Machine-learning estimates, not calculations

| Formula | Theory | Ideal work of separation (W_sep) [J/m²] |
|---|---|---|
| Li3P(0001) [P6_3/mmc] covered by BaWO4(101) [I4_1/a] | ML-predicted r²SCAN+rVV10 | 0.7 |